{"compound": "MgGa2O4 (001) (spinel structure)–Pb (111) interface", "method": "ML-r²SCAN+rVV10 with HSE06 band edges", "Ec − EF at the interface [eV]": 1.31}